Surrogate-model predictions for known or invented materials:

[ML-r2SCAN with HSE06 band edges] LaB₆ deposited on Si(111) (remark: this method failed a lab check): Schottky barrier height for electrons = 0.49 eV
[ML-r2SCAN with HSE06 band edges] Sc₃Si₅ deposited on diamond(100) (remark: this method failed a lab check): Schottky barrier height for electrons = 4.15 eV
[ML-r2SCAN with HSE06 band edges] YSe on β-Ga2O3(001) (remark: this method failed a lab check): Schottky barrier height for electrons = -0.01 eV
[ML-r2SCAN with HSE06 band edges] TiAl₃ deposited on 3C-SiC(110) (remark: this method failed a lab check): Schottky barrier height for electrons = 0.57 eV
[ML-r2SCAN with HSE06 band edges] ZrRu₂ deposited on SiGe(100) (remark: this method failed a lab check): Schottky barrier height for electrons = 0.55 eV
[ML-r2SCAN with HSE06 band edges] ScNi₂ deposited on AlN(0001) (remark: this method failed a lab check): Schottky barrier height for electrons = 3.08 eV
[ML-r2SCAN with HSE06 band edges] LaSn₃ deposited on InP(100) (remark: this method failed a lab check): Schottky barrier height for electrons = 0.08 eV
[ML-r2SCAN with HSE06 band edges] VN deposited on diamond(100) (remark: this method failed a lab check): Schottky barrier height for electrons = 4.36 eV
[ML-r2SCAN with HSE06 band edges] PtSb deposited on 6H-SiC(000-1) (remark: this method failed a lab check): Schottky barrier height for electrons = 1.01 eV
[ML-r2SCAN with HSE06 band edges] Nb₃Pt deposited on SiGe(100) (remark: this method failed a lab check): Schottky barrier height for electrons = 0.57 eV
[ML-r2SCAN with HSE06 band edges] Hf2Ga3 on GaAs(001) (remark: this method failed a lab check): Schottky barrier height for electrons = 0.58 eV
[ML-r2SCAN with HSE06 band edges] AuGa deposited on GaAs(100) (remark: this method failed a lab check): Schottky barrier height for electrons = 0.80 eV
[ML-r2SCAN with HSE06 band edges] YGa₂ deposited on diamond(110) (remark: this method failed a lab check): Schottky barrier height for electrons = 4.14 eV
[ML-r2SCAN with HSE06 band edges] WIr on ZnO(000-1) (remark: this method failed a lab check): Schottky barrier height for electrons = 0.17 eV
[ML-r2SCAN with HSE06 band edges] YGa on AlGaAs2(001) (remark: this method failed a lab check): Schottky barrier height for electrons = 0.60 eV
[ML-r2SCAN with HSE06 band edges] Cr₃Ga deposited on Ge(110) (remark: this method failed a lab check): Schottky barrier height for electrons = 0.50 eV
[ML-r2SCAN with HSE06 band edges] La2Sn5 on N-terminated diamond(001) (remark: this method failed a lab check): Schottky barrier height for electrons = 3.47 eV
[ML-r2SCAN with HSE06 band edges] WRh₃ deposited on InAlP₂(001) (remark: this method failed a lab check): Schottky barrier height for electrons = 1.14 eV
[ML-r2SCAN with HSE06 band edges] VB deposited on Si(100) (remark: this method failed a lab check): Schottky barrier height for electrons = 0.51 eV
[ML-r2SCAN with HSE06 band edges] Hf₅Sn₃ deposited on AlSb(001) (remark: this method failed a lab check): Schottky barrier height for electrons = 0.94 eV
[ML-r2SCAN with HSE06 band edges] W2B on SiGe(110) (remark: this method failed a lab check): Schottky barrier height for electrons = 0.60 eV
[ML-r2SCAN with HSE06 band edges] MgPd on AlGaSb2(001) (remark: this method failed a lab check): Schottky barrier height for electrons = 0.39 eV
[ML-r2SCAN with HSE06 band edges] RhSi deposited on c-BN(001) (remark: this method failed a lab check): Schottky barrier height for electrons = 3.16 eV
[ML-r2SCAN with HSE06 band edges] Ti3Pd5 on GaN(000-1) (remark: this method failed a lab check): Schottky barrier height for electrons = 0.92 eV
[ML-r2SCAN with HSE06 band edges] TaV₂ deposited on SiGe(100) (remark: this method failed a lab check): Schottky barrier height for electrons = 0.61 eV
[ML-r2SCAN with HSE06 band edges] LaNi₃ deposited on SiGe(110) (remark: this method failed a lab check): Schottky barrier height for electrons = 0.66 eV
[ML-r2SCAN with HSE06 band edges] Eu on Ge(001) (remark: this method failed a lab check): Schottky barrier height for electrons = 0.30 eV
[ML-r2SCAN with HSE06 band edges] Mo₂S₃ deposited on GaN(0001) (remark: this method failed a lab check): Schottky barrier height for electrons = 0.28 eV
[ML-r2SCAN with HSE06 band edges] Ti₂N deposited on Si(111), with interfacial In (remark: this method failed a lab check): Schottky barrier height for electrons = 0.43 eV
[ML-r2SCAN with HSE06 band edges] CuS on diamond(110) (remark: this method failed a lab check): Schottky barrier height for electrons = 3.74 eV
[ML-r2SCAN with HSE06 band edges] AgZn deposited on SiGe(100) (remark: this method failed a lab check): Schottky barrier height for electrons = 0.79 eV
[ML-r2SCAN with HSE06 band edges] TiCu₂Al deposited on InAlP₂(001) (remark: this method failed a lab check): Schottky barrier height for electrons = 0.91 eV